Formula; Space group; Theory; Volume per atom [Å3/atom]
Ba2Pd3In6; P-62m; ML-DFT (r2SCAN); 26.2